Compound & Theory & Remark & Young's modulus [GPa] \\
\hline
amorphous Al44Zr37Ti19 oxide & ML-r2SCAN+rVV10 & a learned potential made the glass & 142 \\
amorphous As$_{27}$Ge$_{13}$Se$_{60}$ & ML-r2SCAN+rVV10 & a learned potential made the glass & 14.9 \\
amorphous Na$_{0.43}$In$_{0.3}$Si$_{0.27}$O$_{1.205}$ & ML-r2SCAN+rVV10 & a learned potential made the glass & 62 \\
amorphous Si$_{0.65}$Ca$_{0.35}$O$_{1.65}$ & ML-r2SCAN+rVV10 & a learned potential made the glass & 68 \\
amorphous Co$_{48}$P$_{35}$W$_{17}$ & ML-r2SCAN meta-GGA & a learned potential made the glass; the modulus is about 15% above a fully relaxed glass's & 185 \\
amorphous B$_{24}$Co$_{60}$P$_{16}$ & ML-r2SCAN meta-GGA & a learned potential made the glass; the modulus is about 15% above a fully relaxed glass's & 193 \\
amorphous 59Ta$_{2}$O$_{5}$·23Al$_{2}$O$_{3}$·18Y$_{2}$O$_{3}$ & ML-r2SCAN+rVV10 & a learned potential made the glass & 103 \\
amorphous Ge39Sb14Se47 & ML-r2SCAN+rVV10 & a learned potential made the glass & 29.0 \\
amorphous SiCaO$_x$N$_y$ (Si:Ca = 74:26, O:N = 73:27) & ML-r2SCAN+rVV10 & a learned potential made the glass & 97 \\
amorphous Cu$_{21}$La$_{72}$Ni$_7$ & ML-r2SCAN meta-GGA & a learned potential made the glass; the modulus is about 15% above a fully relaxed glass's & 29.5 \\
amorphous Ta$_{0.7}$Al$_{0.26}$Ga$_{0.04}$O$_{2.2}$ & ML-r2SCAN+rVV10 & a learned potential made the glass & 95 \\
amorphous Sr61In39 oxide & ML-r2SCAN+rVV10 & a learned potential made the glass & 63 \\
amorphous AlSiO$_x$N$_y$ (Al:Si = 93:7, O:N = 72:28) & ML-r2SCAN+rVV10 & a learned potential made the glass & 182 \\
amorphous Si58Zr12H26O4 at 2.135 g/cm³ & ML-r2SCAN+rVV10 & a learned potential made the glass & 89 \\
amorphous Ta$_{0.52}$Ga$_{0.38}$Zr$_{0.1}$O$_{2.07}$ & ML-r2SCAN+rVV10 & a learned potential made the glass & 94 \\
amorphous Si$_{0.51}$B$_{0.39}$Al$_{0.1}$O$_{1.755}$ & ML-r2SCAN+rVV10 & a learned potential made the glass & 48.4 \\
amorphous Fe73B19P8 & ML-r2SCAN meta-GGA & a learned potential made the glass; the modulus is about 15% above a fully relaxed glass's & 173 \\
amorphous B$_{0.56}$K$_{0.19}$Si$_{0.19}$Al$_{0.06}$O$_{1.405}$ & ML-r2SCAN+rVV10 & a learned potential made the glass & 31.2 \\
amorphous Co$_{51}$Hf$_{10}$Y$_{39}$ & ML-r2SCAN meta-GGA & a learned potential made the glass; the modulus is about 15% above a fully relaxed glass's & 61 \\
amorphous B$_{11}$Ni$_{62}$P$_{19}$Si$_8$ & ML-r2SCAN meta-GGA & a learned potential made the glass; the modulus is about 15% above a fully relaxed glass's & 135 \\
amorphous GeAlO$_x$N$_y$ (Ge:Al = 53:47, O:N = 94:6) & ML-r2SCAN+rVV10 & a learned potential made the glass & 105 \\
amorphous Ga$_{0.65}$Bi$_{0.35}$O$_{1.5}$ & ML-r2SCAN+rVV10 & a learned potential made the glass & 70 \\
amorphous Co$_{62}$Cr$_9$Ta$_{13}$Zr$_{16}$ & ML-r2SCAN meta-GGA & a learned potential made the glass; the modulus is about 15% above a fully relaxed glass's & 132 \\
amorphous SiBaBO$_x$N$_y$ (Si:Ba:B = 60:22:18, O:N = 17:83) & ML-r2SCAN+rVV10 & a learned potential made the glass & 112 \\